At the ML-r2SCAN+rVV10 shifted to the HSE06 gap level, InGa3Ag4Br12Cl4 (I-4) shows a static refractive index n(0) of 1.9.